Values estimated by a neural network for known or invented materials.

Q: What does ML-r2SCAN give for Ti2SnC [P63/mmc, no. 194]?
A: The volume-specific absorption cross-section σ_abs/V of a small sphere in H₂O (400–700 nm) is 13 μm²/μm³.

Q: What does ML-r2SCAN give for BaPtAgZn5 [Imm2]?
A: The volume-specific absorption cross-section σ_abs/V of a small sphere in H₂O (400–700 nm) is 23 μm²/μm³.

Q: What does ML-r2SCAN give for PdZn4 [Imma]?
A: The volume-specific absorption cross-section σ_abs/V of a small sphere in H₂O (400–700 nm) is 14 μm²/μm³.

Task: estimate the ML-r2SCAN result for Y8GeSb4S3 [R-3m].
Answer: volume-specific absorption cross-section σ_abs/V of a small sphere in H₂O (400–700 nm) 14 μm²/μm³

Task: estimate the ML-r2SCAN result for Ca2In2Al [C2/m, no. 12].
Answer: volume-specific absorption cross-section σ_abs/V of a small sphere in H₂O (400–700 nm) 15 μm²/μm³

Q: What does ML-r2SCAN give for NbPtRuGa [I-4m2]?
A: The volume-specific absorption cross-section σ_abs/V of a small sphere in H₂O (400–700 nm) is 7.5 μm²/μm³.

Task: estimate the ML-r2SCAN result for Ni5CuRu6 [R3m, no. 160].
Answer: volume-specific absorption cross-section σ_abs/V of a small sphere in H₂O (400–700 nm) 7.4 μm²/μm³

Q: What does ML-r2SCAN give for Dy2Ir2Ga3Al [Cm, no. 8]?
A: The volume-specific absorption cross-section σ_abs/V of a small sphere in H₂O (400–700 nm) is 18 μm²/μm³.

Task: estimate the ML-r2SCAN result for Ba2Ir3AuGe4 [P-4m2, no. 115].
Answer: volume-specific absorption cross-section σ_abs/V of a small sphere in H₂O (400–700 nm) 25 μm²/μm³

Q: What does ML-r2SCAN give for Cr3MnFe4 [P2, no. 3]?
A: The volume-specific absorption cross-section σ_abs/V of a small sphere in H₂O (400–700 nm) is 10 μm²/μm³.

Task: estimate the ML-r2SCAN result for Ca2InP [Cmcm, no. 63].
Answer: volume-specific absorption cross-section σ_abs/V of a small sphere in H₂O (400–700 nm) 19 μm²/μm³

Task: estimate the ML-r2SCAN result for ZnGaAl4 [P21/m, no. 11].
Answer: volume-specific absorption cross-section σ_abs/V of a small sphere in H₂O (400–700 nm) 2.7 μm²/μm³